Estimated by a model fitted to DFT

crystal, theory, remark, W_sep [J/m²]
Pm-3m Cu3Au(111) on P4/mmm CoPt(100), ML-estimated r2SCAN+rVV10, -, 3.19
BaSnO3(110) grown on Sr2NBr(10-14), ML-estimated r2SCAN+rVV10, -, 0.94
BaNbO3(100) grown on Hf2Si(001), ML-estimated r2SCAN+rVV10, -, 3.15
WO3(001) grown on Si3Ge(112) [diamond structure (110)], ML-estimated r2SCAN+rVV10, -, 1.5
P63/mmc Ti2AlN(0001) on R-3m Ba3As2O8(0001), ML-estimated r2SCAN+rVV10, this method failed a lab check: work of separation, 0.55
Sc2C(10-10) grown on cubic TaN(100), ML-estimated r2SCAN+rVV10, -, 2.74
I4/mmm La2BiO2(101) on Fm-3m K2S(110), ML-estimated r2SCAN+rVV10, this method failed a lab check: work of separation, 0.66
CuTe(001) grown on Ba2SnO4(001), ML-estimated r2SCAN+rVV10, this method failed a lab check: work of separation, 0.36